Learned estimates of DFT results for real and hypothetical materials (not calculations):

[ML-DFT (r2SCAN)] Ni9Mo2Ga (P4/mmm): total DOS at the Fermi energy = 0.89 per eV per atom
[ML-DFT (r2SCAN)] Ba3Ca2Au4F30 (P1): polaron binding energy E_pol (electron) = 283 meV
[ML-r2SCAN+SOC] C16H20N8Te8Zn (P-1): energy separation of the spin-split valence bands = 0.00 meV
[ML-DFT (r2SCAN)] Ca3Au3Al (C2/m): E_coh = 3.66 eV per atom
[ML-r2SCAN+SOC] Ac2UAs2N2 (C2/m): r2SCAN-calculated gap including spin-orbit effects = 0.52 eV
[ML-DFT (r2SCAN)] Hf3Ti12B4Mo14W3 (F222): transverse wave speed c_T = 3.01 km/s
[ML-DFT (r2SCAN)] Mo2CrRh9 (P4/mmm): spin polarization at the Fermi level = 37 %
[ML-r2SCAN shifted to the HSE06 gap] SrNi(SeO4)2 (P21): c-axis refractive index at 589 nm = 1.78
[ML-DFT (r2SCAN)] ScCu2GeP (P4/nmm): elastic constant C11 = 191 GPa
[ML-r2SCAN+rVV10 shifted to the HSE06 gap] MgLaS2F (P4/nmm): direct absorption onset at α = 1 μm⁻¹ = 2.86 eV
[ML-r2SCAN+rVV10] LaGaAl2 (P6/mmm): A_U = 0.51
[ML-r2SCAN+rVV10 and r2SCAN] ordered Ba0.5Sr0.5Se0.5S0.5 (R3m): square of the largest thickness-shear coupling factor k = 0.1 %
[ML-DFT (r2SCAN)] Ca3Pt2Zn (Pnma), V_Pt[0]: vacancy-induced change in total magnetic moment = 0.001 Bohr magnetons
[ML-DFT (r2SCAN)] YBiCu2O6 (R3): Debye temperature θ_D from the average phonon frequency = 605 K
[ML-DFT (r2SCAN)] YScIn2Se6 (Cmc21), at 300 K: anharmonic phonon linewidth as a percentage of phonon frequency (weighted by heat capacity) = 2.03
[ML-DFT (r2SCAN)] BiGaO3 (Pmc21): maximum phonon gap = 1 cm-1